# Neural-network predictions (not calculations)

Ca2PdZn7 (P-4m2), (102) surface
functional: ML-RPBE
CO adsorption energy using the revised PBE functional of Hammer, Hansen and Nørskov: -0.52 eV